At the ML-r2SCAN+rVV10 level, a neutral Ge-site vacancy (V_Ge) in Ag2Al2GeS6 in C2/m (Ge-rich) shows a formation energy E_f of 3.91 eV.
According to ML-r²SCAN, a neutral O-site vacancy (V_O) in ordered Zr0.2Hf0.8O in R-3m (O-rich) has a formation energy E_f of 5.49 eV.
According to ML-r2SCAN+rVV10, a neutral S-site vacancy (V_S) in In2SnS in I-42d (S-rich) has a formation energy E_f of 2.68 eV.
At the ML-r²SCAN level, a neutral Cu-site vacancy (V_Cu) in Cu3Al in P63/mmc (Cu-rich) shows a formation energy E_f of 0.93 eV.